Learned estimates of DFT results for materials that may not exist

When the barium rhodium oxide Ba12Rh3O4 (Im-3, No. 204) is calculated with ML-r2SCAN+rVV10, the sunlight absorbed by an opaque piece is 59.7 %.
When Bi2GeO5 (Pnnm, No. 58) is calculated with ML-r2SCAN, the vibrational free energy (298 K) is 19 meV/atom.